Surrogate-model predictions

compound  method  remark  work of separation [J/m²]
Mg (101̄0) grown on Ba₄As₂O (001)  surrogate r2SCAN+rVV10  this method failed a lab check: work of separation  0.96
Sr₂Ge (100) grown on BeO (0001)A  surrogate r2SCAN+rVV10  -  1.3
PtSb (101̄0) grown on TaSe₃ (001)  surrogate r2SCAN+rVV10  -  0.49
ScB₂ (0001) grown on LaRh (001)  surrogate r2SCAN+rVV10  -  4.15
P63/mmc PtSn(10-11) on I-42d AgInS2(110)  surrogate r2SCAN+rVV10  this method failed a lab check: work of separation  1.31
TmAu (110) grown on Ta₂Ni (110)  surrogate r2SCAN+rVV10  -  3.49
YB₂ (101̄0) grown on TaP (103)  surrogate r2SCAN+rVV10  -  3.62
P63mc CdS(0001)A on F-43m AlAs(111)B  surrogate r2SCAN+rVV10  -  1.94
TiB₂ (101̄2) grown on LaMg (110)  surrogate r2SCAN+rVV10  -  3.06
tetragonal MoO₂ (001) grown on K₂PtCl₄ (201)  surrogate r2SCAN+rVV10  this method failed a lab check: work of separation  0.59
I41/amd NbBO4(110) on C2/m MnPS3(001)  surrogate r2SCAN+rVV10  -  0.21
Ti₅Si₄ (100) grown on BaH₂ (001)  surrogate r2SCAN+rVV10  this method failed a lab check: work of separation  1.37